According to ML-DFT-r2SCAN, Ag₂Au₃Mg₅ in Cmc2₁ has a ΔH_f of -0.42 eV per atom. According to ML-r2SCAN+U, MgPtF₆ in R-3 has an electron effective mass m* of 5.2 m_0. According to ML-DFT-r2SCAN, the Mn₃CoAsP₃ (0 0 1) surface in Pm has a surface energy of 1.22 J/m^2. According to ML-DFT-r2SCAN, the Bi₂SrO₆ (2 2 1) surface in P4₂/mnm has an IP of 6.31 eV. According to ML-r2SCAN+U and PBEsol+U, Bi₅MnFe₄O₁₅ in P1 has a static dielectric constant of 44.2. At the ML-HSE06+SOC level, the AlSb/CdₓMg₁₋ₓS (x = 0.3125) heterojunction, pseudomorphic on InP(001) (remark: this method failed a lab check) shows a band offset CBM(Cd₀.₃₁₂₅Mg₀.₆₈₇₅S) − CBM(AlSb) of -0.34 eV. At the ML-r2SCAN+rVV10 level, Cs₁₆PdGe₇Cl₄₆ in I4/mmm shows a ΔH_f of -1.75 eV per atom. At the ML-r2SCAN+rVV10 with HSE06 band edges level, Sn on Te's site in Ba5SnTe6 in C2/m (in the growth that favours it most) (remark: further charges may be stable) shows a formation energy for E_F in the middle of the band gap of 2.88 eV. According to ML-DFT-HSE06, the ordered Cs₀.₇₅Li₀.₂₅F (1 1 -2) surface in C2/m (from the bulk band edges) has an IP of 7.07 eV. According to ML-r2SCAN+rVV10, N₃₀H₂₄O₄Nb₂ in P-1 has an effective mass (holes) of 9.7 m_0. According to ML-r2SCAN with hybrid band edges, a Si₀.₈Mg₀.₂O₁.₈/4H-SiC gate stack (remark: a learned potential made the glass; this method failed a lab check) has a ΔE_c (Si₀.₈Mg₀.₂O₁.₈ relative to 4H-SiC) of 2.63 eV. According to ML-DFT-r2SCAN, Sc₂Mn₁₂P₇ in P-6 has a G of 81 GPa. At the ML-DFT-r2SCAN level, a-Sr₀.₃₂Si₀.₂₇Zr₀.₂₂Al₀.₁₉O₁.₅₈₅ (remark: a learned potential made the glass) shows a static relative permittivity of 11.1. At the ML-r2SCAN with HSE06 band edges level, a holmium substitutional on copper in enargite-type copper(I) tetrathiophosphate (growth conditions giving the lowest defect formation energy) (remark: further charges may be stable) shows a formation energy for E_F in the middle of the band gap of 3.48 eV. At the ML-DFT-r2SCAN level, a-P₁₅Si₆₀Ti₂₅ (remark: a learned potential made the glass) shows a mass density of 3.98 g/cm³. According to ML-DFT-r2SCAN, Zn₂(SO₃)F₂ in Pnma has an effective mass (holes) of 3.2 m_0. At the ML-DFT-r2SCAN level, amorphous Fe40B48Y12 (remark: a learned potential made the glass; the modulus is about 15% above a fully relaxed glass's) shows an E-modulus of 174 GPa. According to ML-RPBE, the Nb₂Mo (0 1 1) surface in Cmcm has a RPBE-calculated sulfur adsorption energy ΔE_S* of -3.08 eV. At the ML-DFT-r2SCAN level, Ti₄P₃/Cd₂SeTe (001) shows an interface energy per unit area of 0.48 J/m^2. According to ML-r2SCAN+rVV10, the Ni (111)/monolayer arsenene contact has an unrelaxed work of separation W_sep of 1.70 J/m^2. At the ML-r2SCAN with hybrid band edges level, a HfₓGe₁₋ₓO₂ (x = 0.7)/4H-SiC gate stack (remark: a learned potential made the glass; this method failed a lab check) shows a ΔE_c (Hf₀.₇Ge₀.₃O₂ relative to 4H-SiC) of 0.83 eV. At the ML-r2SCAN+rVV10 level, the Cs₂BaTiTe₅ (0 1 1) surface in Pnma shows a surface energy of 0.31 J/m^2. According to ML-r2SCAN+rVV10, Mg₂SF₂ in I4/mmm (at T = 300 K) has a lattice thermal conductivity κ_pure of isotopically pure material of 7.9 W/m·K. At the ML-DFT-r2SCAN level, La₆Mg₂Ta₂Co₉Ru in C2/m shows a compression modulus of 72 GPa. According to ML-r2SCAN with HSE06's shift, amorphous Mo53B36Co11 oxynitride with 67% N (remark: a learned potential made the glass; this method failed a lab check) has an estimated optical band gap E_g from the Tauc plot of 2.80 eV. At the ML-DFT-r2SCAN level, amorphous Al80In20 oxide (remark: a learned potential made the glass) shows a static relative permittivity of 10.0. According to ML-HSE06 with spin-orbit coupling where it matters, averaged at 300 K, over all directions, KNb₂AgSe₆ in Pnma has an avg. m_h* at the HSE06 level of 0.95 m_0. According to ML-DFT-r2SCAN, an Au₃La electrode on ZrO₂ (remark: a learned potential made the glass) has an unrelaxed work of separation of 2.17 J/m^2. According to ML-DFT-HSE06, amorphous As19Sb14Se67 (remark: a learned potential made the glass) has an estimated bandgap without tail states of 1.86 eV. According to ML-HSE06+SOC, the InₓGa₁₋ₓP (x = 0.25)/AlAs₁₋ₓSbₓ (x = 0.4375) heterojunction, pseudomorphic on GaAs(001) (remark: this method failed a lab check) has a band offset CBM(AlAs₀.₅₆₂₅Sb₀.₄₃₇₅) − CBM(In₀.₂₅Ga₀.₇₅P) of -0.20 eV. According to ML-DFT-HSE06, Zn2V2O7 in C2/m has an electronic part of the relative permittivity (ε_el) of 4.50. According to ML-DFT-HSE06, RhCuP in Pnma has an estimated energy band gap of 0.00 eV.